Calculated results with some random noise added

Formula  Symmetry  Case  Functional  Remark  Result
HfZrO4  Pc  first-neighbour pair formed by the H_i defect and Ta at a site normally held by Hf, an ordered alloy  approximate HSE06  some electrons of Ta_Hf–H_i(-3) may be the host's own; some electrons of Ta_Hf–H_i(-5) may be the host's own; Ta_Hf–H_i(-5) may not be converged  -3/-5 charge-state transition energy above the VBM 5.12 eV
ZnSe  F-43m  Ca on the Zn site paired with a Zn vacancy, q = -2, zinc-blende  approximate HSE06  The r2SCAN search in 128 sites also met a path whose top is at only about 1.3 eV  kinetic barrier to long-range diffusion (in all three dimensions) 2.38 eV
monoclinic HfO2  P21/c  Ca_Hf-Li_i complex  approximate HSE06  at or just beyond a band edge in HSE06  ε(-1/-2) above the valence band maximum 5.79 eV
β-Si3N4  -  nitrogen vacancy beside a C_Si substitution  approximate HSE06  C_Si–v_N can rearrange into a lower defect  energy lowering upon pairing, C_Si(-1) + v_N(-1) → C_Si–v_N(-2) 1.92 eV